Estimates, from a fitted model

Table. ML-estimated longitudinal sound velocity [km/s].
LuNi₀.₈Co₀.₂Sb (F4̄3m) 4.44
Ba₂ZnP₂ (P6₃/mmc) 3.99
Ba0.45Sr0.55Co1.9P2 5.3